Estimates, from a fitted model

MoS1.98F1.02 shows an ML-estimated Debye characteristic temperature of around 230 kelvins.